# Properties predicted by machine learning (not calculations)

ML-RPBE gives the MoPt₅(131) surface (#65) an adsorption energy of H by RPBE of -0.38 eV. an ML model of the study of adsorption in HSE06 (starting from r2SCAN's structures) gives the ZrPd₆Sn(001) surface (#123) an adsorption energy of HCOO by HSE06 of -1.32 eV. ML-r2SCAN predicts that the Ba₄PtMg₃(010) surface (#25) has an adsorption energy of H by r2SCAN of -0.70 eV. ML-r2SCAN predicts that the NiInSi₂(010) surface (#26) has an adsorption energy of H2O by r2SCAN of -0.35 eV. an ML model of the study of adsorption in HSE06 (starting from r2SCAN+rVV10's structures) predicts that the YAgGa(101̄0) surface (#189) has an adsorption energy of O by HSE06 of -2.50 eV. ML-r2SCAN gives the HfMnFe(112) surface (#74) an adsorption energy of H by r2SCAN of -1.00 eV. ML-r2SCAN gives the (101) surface of Ta4NiH5 (I-4m2) an adsorption energy of H by r2SCAN of -0.71 eV. an ML model of the study of adsorption in HSE06 (starting from r2SCAN's structures) predicts that the (110) surface of TiInSi (F-43m) has an adsorption energy of N by HSE06 of -1.34 eV.